amorphous 25.8Bi2O3-39SiO2-35.2ZrO2 (mol%) by ML-r2SCAN+rVV10 (remark: a learned potential made the glass) => Young's modulus of elasticity 69 GPa
Co21Fe46Ta19Ga14 metallic glass by ML-DFT (r2SCAN) (remark: a learned potential made the glass; the modulus is about 15% above a fully relaxed glass's) => Young's modulus of elasticity 145 GPa